Rough figures, taken from calculations and perturbed at random.

Note that the approximate HSE06 transition level above valence band (+1/0) for the Ga vacancy adjacent to P-site N in GaP (remark: N_P–v_Ga(+1) can rearrange into a lower defect; the host may rearrange around N_P–v_Ga(+1); N_P–v_Ga can rearrange into a lower defect; at or just beyond a band edge in HSE06) is 0.03 eV.
Turning to the Al vacancy adjacent to Al-site Ga in alpha-Al2O3 (remark: Ga_Al–v_Al(+3) can rearrange into a lower defect; Ga_Al–v_Al(+2) can rearrange into a lower defect; Ga_Al–v_Al can rearrange into a lower defect), the approximate PBE0 transition level above valence band (+3/+2) amounts to about 0.2 eV.
The approximate PBE0 prediction for the transition level above valence band (+1/-1) of H in an interstitial position in AlN is about 4.01 eV.
In this work, the transition level above valence band (+2/+1) for Hf-site Ta adjacent to Hf-site Mg in ordered Hf0.5Zr0.5O2 (#7, an ordered alloy) (remark: the host may rearrange around Mg_Hf–Ta_Hf(+2); the host may rearrange around Mg_Hf–Ta_Hf(+1)) at the approximate PBE0 level is about 1.33 eV.
Property: transition level above valence band (+1/-1); system: K on Sn's site next to a vacancy of O in alpha-SnO (P4/nmm) (remark: at or just beyond a band edge in HSE06); approximate r2SCAN value: about 0.5 eV.
Entry for O on the N site adjacent to N-site C in Si2N2O (#36) (remark: C_N–O_N(0) has rearranged away from the named sites): approximate r2SCAN transition level above valence band (0/-2) = 4.94 eV.
The approximate r2SCAN value of the transition level above valence band (+8/+6) for the O vacancy adjacent to O-site C in monoclinic ZrO2 (remark: C_O–v_O(+8) is lower with its parts further apart; the host may rearrange around C_O–v_O(+8); C_O–v_O(+8) may not be converged; C_O–v_O(+6) may not be converged) is 0.34 eV.
For reference, the approximate PBE0 transition level above valence band (+3/+1) for Zn-site Si adjacent to O-site F in ZnO (remark: F_O–Si_Zn(+1) has rearranged away from the named sites; at or just beyond a band edge in HSE06) is about 3.0 eV.
In this work, the transition level above valence band (+2/+1) for an O interstitial adjacent to In-site Hf in InGaZnO4 (#10, an ordered alloy) at the approximate HSE06 level is 0.21 eV.
Method: approximate HSE06; property: transition level above valence band (-1/-2); structure: a vacancy in cubic diamond (C); value: 4.7 eV.
When O-site Cl adjacent to Zr-site Al in monoclinic ZrO2 (remark: the host may rearrange around Al_Zr–Cl_O(+4)) is treated with approximate HSE06, the transition level above valence band (+4/0) is about 1.14 eV.
Approximate r2SCAN predicts the transition level above valence band (0/-1) for O-site C in A-type La2O3 to be about 2.30 eV.
Method: approximate HSE06; property: transition level above valence band (-1/-2); structure: Si-site B adjacent to C-site B in 3C-SiC (#216); value: 1.81 eV.
